Machine-learning estimates:

The (211) surface of U3Cu3Sn4 in I-43d was studied in ML-RPBE, where its RPBE ΔE_ads(*H) equals -0.43 eV. Within ML-r²SCAN, NaS2O4(OH)·H2O in Fdd2, no. 43 is found to have an electronic dielectric constant of 2.37. the Sr3SnO(100) [Pm-3m]/MgF2(101) [P42/mnm] interface was studied in ML-r2SCAN+rVV10 with HSE06 band edges (remark: this method failed a lab check), where its n-type Schottky barrier equals 1.98 eV. LaRh6Sn4 in P-6m2, no. 187 was studied in ML-r²SCAN, where its Drude plasma energy ħΩ_p equals 2.92 eV. Within ML-HSE, GdScWO6 in Pna21, no. 33 is found to have an estimated band gap of 4.90 eV. Within ML-r2SCAN+rVV10 on a learned potential's paths, Ag hopping between interstitial positions in chalcopyrite AgGaTe2 (ion charge: 1, path: the easiest) is found to have an activation energy for migration of 0.13 eV. Cu3InAlO6 in Cm, no. 8 was studied in ML-HSE, where its estimated band gap equals 2.77 eV. Ga2Si2O7(110) surface in Fd-3m, no. 227 was studied in ML-r²SCAN, where its surface energy γ equals 1.32 J/m2. Within ML-GGA-PBEsol, Ce3Rh2 in R-3, no. 148 is found to have a room-temperature resistivity of 205 micro-ohm cm. the Ta2AlC/CdSe(000-1) metal-semiconductor junction was studied in ML-r²SCAN, where its interface energy equals -0.11 J/m2. Within ML-r²SCAN, KPO3 in Fd-3m, no. 227 (remark: without LO-TO splitting) is found to have a highest phonon wavenumber at q = 0 (without LO–TO splitting) of 1209 cm⁻¹. the Bi(0001)/La-terminated La2SiO5(010) (X1 oxyorthosilicate structure) interface was studied in ML-r2SCAN+rVV10 (remark: this method failed a lab check), where its reversible work per unit area to separate the interface into two free surfaces equals 0.37 J/m2.